NiClBr (P63mc); ML-r2SCAN+U+rVV10; effective mass of electrons: 6 m_e
cubic Zr2Ti2CuNi2Ru2 (F-43m); ML-r2SCAN meta-GGA; intraband plasma frequency: 3.4 eV